Rough figures, taken from calculations and perturbed at random.

Within approximate PBE0, the (5+/3+) thermodynamic transition level above the valence band edge for a nitrogen–zirconium defect pair (N_{O}–Zr_{La}) in A-La2O3 (remark: the host may rearrange around N_O–Zr_La(+5); N_O–Zr_La(+5) may not be converged) comes to about 1.9 eV.
According to approximate HSE, the migration barrier for 3D diffusion for Cr migration by the interstitial mechanism in MgO (Fm-3m, rock-salt, charge +1, unpaired electrons: 5) equals about 0.4 eV.
If approximate r²SCAN is used for interstitial molybdenum (Mo_{i}) diffusion in bulk 2H-WSe2 (P63/mmc, charge state +2, unpaired electrons: 4) (remark: r2SCAN's barrier changed by -0.13 eV from the smaller supercell to the larger, so it may not be converged in the cell's size), the resulting upper limit of the migration energy for three-dimensional diffusion is 3.2 eV.
Approximate HSE predicts the migration barrier in the (0 0 1) plane for Mn migration by the interstitial mechanism in La2O3 (P-3m1, hexagonal, charge +3, unpaired electrons: 4) (remark: The lowest form's or the saddle's largest moves, in the smaller cell and then in HSE06, add up to over 0.8 Å, so HSE06's value is less sure) to be about 1.21 eV.
Estimated energy of the lowest-lying structure found with net charge -1 and pair distance 4.5 Å, referenced to the closest pair for B on Ga's site next to Cd on Ga's site in wurtzite GaN (P63mc) (approximate r²SCAN): 0.3 eV.
Modelling Al on Sn's site next to Sb on Sn's site in rutile SnO2 (P42/mnm) with approximate HSE, one finds that the pair binding energy (energy released on pairing) for neutral pair from neutral constituents is 2.33 eV.
The entry for a niobium–oxygen defect pair (Nb_{Hf}–O_{i}) in monoclinic HfO2 records the approximate HSE pair binding energy (energy released on pairing) for Nb_{Hf}^{+} + O_{i}^{+} -> (Nb_{Hf}-O_{i})^{2+} as -0.32 eV.
Approximate HSE puts the dopant energy at the interface relative to that in bulk GaAs for sulfur substituted for arsenic at the interface of Al0.5Ga0.5As grown on GaAs(001) (sheet concentration of 1.56×10¹⁴ atoms/cm²) at about -0.16 eV.
If approximate HSE is used for a substitutional Mg impurity (Ge or Si site) at the Si0.75Ge0.25-on-Si(110) interface (sheet concentration of 1.19×10¹⁴ atoms/cm²) (remark: another sort of site lies lower; the alloy is an ordered stand-in), the resulting relative energy (Si site in the 2nd atomic layer of Si0.75Ge0.25 vs. main interface site) is about 0.0 eV.
If approximate HSE is used for a silicon–titanium defect pair (Si_{Hf}–Ti_{Hf}) in hafnon (HfSiO4), the resulting (+/0) thermodynamic transition level below the conduction band edge is 6.8 eV.
Note on Cd in the Au matrix (T = 850 K): grain-boundary segregation free energy ΔG_seg with approximate r²SCAN is -0.37 eV.
The approximate r²SCAN dopant energy at the interface relative to that in bulk Si0.75Ge0.25 for interstitial hydrogen at the interface of Si0.75Ge0.25 grown on (110)-oriented silicon (sheet concentration of 1.19×10¹⁴ atoms/cm²) (remark: the alloy is an ordered stand-in) is about -0.05 eV.
